Surrogate-model predictions for real and hypothetical materials.

We ran ML-r2SCAN+rVV10 with HSE06 band edges on the Pd3B(010)/ZrSe2(0001) interface (remark: this method failed a lab check) and found that its Schottky barrier height for holes is 0.7 eV.